compound, space group, theory, remark, result
TaZn on amorphous HfO2, -, ML-r²SCAN, a learned potential made the glass, unrelaxed work of separation 1.49 J/m2
K2Mg(CO3)2·4H2O, P21/c, ML-r2SCAN+U+rVV10, -, hole effective mass mp* 20.4 m_e
MgZrRh2, "R3m, no. 160", "ML-r2SCAN, from the Fermi surface", -, average Drude plasma frequency 2.81 eV
amorphous As15Sb36Se7Te42, -, ML-HSE06, a learned potential made the glass, predicted Eg excluding tail states 1.26 eV
rhombohedral perovskite LaNiO3, -, ML-r2SCAN+U, -, predicted energy band gap 0.00 eV
(012) ordered Si0.5Ge0.5 surface, "Pnma, no. 62", ML-RPBE, -, *OH adsorption energy ΔE from RPBE -0.85 eV
SrFeGe2O6, C2221, ML-r2SCAN+U, -, predicted energy band gap 1.64 eV
Cu4Zn, "C2/m, no. 12", "ML-r2SCAN, from the Fermi surface", -, average Drude plasma frequency 8.91 eV
Au(111) on a TeO2(101) (paratellurite type) substrate, -, ML-r2SCAN+rVV10 with HSE06 band edges, -, n-SBH 1.88 eV
amorphous Ge10Te81Se9, -, ML-r2SCAN+rVV10, a learned potential made the glass, formation energy per atom (E_form) 0.08 eV/atom
amorphous 83HfO2–17CaO (mol%), -, ML-r2SCAN with HSE06's shift, a learned potential made the glass; this method failed a lab check, predicted Tauc band gap 5.56 eV
tetragonal BaTiO3(110) on a rhombohedral Ga7Te10(01-12) substrate, -, ML-r2SCAN+rVV10 with HSE06 band edges, -, valence band lineup (BaTiO3 measured from Ga7Te10) -2.71 eV